Rough figures, taken from calculations and perturbed at random

compound, system, method, remark, E(+/0) - E_VBM [eV]
baddeleyite-type hafnium oxide, Mg–Mg complex (MgHf–MgHf), approximate HSE06 hybrid DFT, the host may rearrange around Mg_Hf–Mg_Hf(+1); a lower state of Mg_Hf–Mg_Hf(+1) may be missing; the host may rearrange around Mg_Hf–Mg_Hf(0), 1.08